Surrogate-model predictions (not simulated directly).

## Fr3Na3Sn3H7Os [Fmm2]
ML-r2SCAN meta-GGA results
bulk modulus B: 15.0 GPa

## amorphous Zr0.8Er0.2O1.9/1L WS2 insulator-semiconductor interface
ML-r2SCAN with hybrid band edges results
remark: a learned potential made the glass; this method failed a lab check; 4f levels left out
band offset CBM(Zr0.8Er0.2O1.9) − CBM(WS2): 1.80 eV

## C14H26Na2N4O10 [P-1]
ML-HSE06 hybrid DFT results
predicted energy gap: 4.95 eV

## ordered ZnTe0.75S0.25 [Pmm2]
ML-r2SCAN+rVV10 results
ΔH_f: -0.60 eV/atom